# Values estimated by a neural network for materials that may not exist (not calculations)

When C2/c Cu6Sn5(100) on F-43m ZnTe(110) is calculated with ML-r²SCAN+rVV10 with HSE06 band edges (remark: this method failed a lab check), the φ_Bn is 1.23 eV.
We ran ML-r²SCAN+rVV10 on I4/mmm Gd2BiO2(001) on I-42d CuGaSe2(110) (remark: this method failed a lab check) and found that its ideal work of separation (W_sep) is 2.04 J m-2.
We ran ML-HSE06 on a learned potential's paths on magnesium vacancy (V_Mg) diffusion in orthorhombic Mg3Te4W2O12 (space group Pnnm) (ion charge: 2, path: the easiest) and found that its migration barrier is 1.64 eV.
We ran ML-HSE on monoclinic Mo2CeCa3O9 (space group C2) and found that its estimated bandgap is 1.26 eV.
When La3Yb8ScTa4O24 (space group P1) is calculated with ML-r²SCAN, the clamped-ion permittivity ε_∞ computed with the r2SCAN functional is 7.46.
We ran ML-r²SCAN+rVV10 with HSE06 band edges on a film of ferroelectric orthorhombic hafnium oxide (100) on ruthenium monosilicide (110) and found that its valence band offset E_v(HfO2) − E_v(RuSi) is -4.05 eV.
When c-BN(001) with a niobium carbide overlayer is calculated with ML-r²SCAN, the specific interface energy γ_i is 3.99 J m-2.
When tetragonal Ta2CrO5N (space group P4/m) is calculated with ML-r²SCAN, the isotopically pure average lattice thermal conductivity at 300 K (r2SCAN, BTE) is 11.7 W/(m K).
When Bi and Al on each other's sites in In7AlBi8 (space group F-43m) (charge: 0) is calculated with ML-r²SCAN+rVV10, the close anti-site pair energy is 0.81 eV.
When the (10-11) surface plane of rhombohedral C12H9O3PSe (space group R3c) is calculated with ML-r²SCAN, the γ_surf is 0.10 J m-2.
When Ca3Ni2Sn7 (space group Cmmm) is calculated with ML-r²SCAN+rVV10, the compression modulus is 63 GPa.
When the Y0.5Bi0.5ScO3/calcium stannate interface on PrScO3(001) is calculated with an ML model of a dielectric-dependent hybrid + spin-orbit coupling (remark: this method failed a lab check), the conduction band offset E_c(CaSnO3) − E_c(Y0.5Bi0.5ScO3) is -1.13 eV.